Estimates, from a fitted model

Columns: ML-estimated band gap [electronvolts]; ML-estimated θ_D [K]
SrScAgS3 = 2.31 294
CaCdSiSe4 = 2.80 223
Y12Ti3ZnSe12O13 = 0.43 312
Mg2Ge0.03Si0.97 = 0.81 577
F-43m InGa0.94Al0.06P2 = 1.95 358
BaEuMn3N5 = 0.59 407
NaEuBr3 = 3.06 160
Hg7.425Ag0.075As4Cl6 = 1.80 140